Within ML-DFT-r2SCAN, a (1 0 3)-oriented surface of BaNi$_{2}$Al$_{5}$ (Immm) is found to have an E$_{surf}$ of 1.17 J/m^2.
The (10-1) surface of HfTi3Bi2 (C2/m) was studied in ML-r2SCAN+rVV10, where its E$_{surf}$ equals 0.96 J/m^2.
A (1 1 0)-oriented surface of Li$_{7}$SbS$_{2}$ (I4/mmm) was studied in ML-DFT-r2SCAN, where its E$_{surf}$ equals 0.44 J/m^2.
Within ML-r2SCAN+rVV10, a (1 0 0)-oriented surface of SrScSb$_{2}$ (P2$_{1}$/c) is found to have an E$_{surf}$ of 0.62 J/m^2.
Within ML-r2SCAN+rVV10, the (101) surface of La2InSn8 (P4/mmm) is found to have an E$_{surf}$ of 0.68 J/m^2.
Within ML-r2SCAN+rVV10, the (211) surface of PdCrO2 (Fd-3m) is found to have an E$_{surf}$ of 1.79 J/m^2.
Within ML-r2SCAN+rVV10, the (100) surface of TiV2Mo (Immm) is found to have an E$_{surf}$ of 2.79 J/m^2.
A (0 0 1)-oriented surface of Hg$_{14}$Te$_{35}$Pb$_{2}$S$_{5}$Cl$_{8}$ (P$\bar{1}$) was studied in ML-DFT-r2SCAN, where its E$_{surf}$ equals 0.11 J/m^2.